Rough figures, taken from calculations and perturbed at random

monoclinic HfO₂, La interstitial migration, 3+ charge state by approximate HSE06 (remark: In r2SCAN a form with the displaced host atom further from the guest, or the host further rearranged, lies up to 0.1 eV below the lowest compact form) → migration energy barrier along the [1 1 0] direction 2.12 eV
4H-SiC (P63mc), Sc on Si's site next to Ti on Si's site by approximate HSE06 → association energy (Sc_{Si}⁰ + Ti_{Si}⁰ ⇌ (Sc_{Si}–Ti_{Si})⁰, > 0 is attractive) 0.38 eV
wurtzite GaN (P6₃mc), Nᵢ–C_{Ga} center by approximate HSE06 → association energy (C_{Ga}⁺ + Nᵢ²⁺ ⇌ (C_{Ga}–Nᵢ)³⁺, > 0 is attractive) 1.9 eV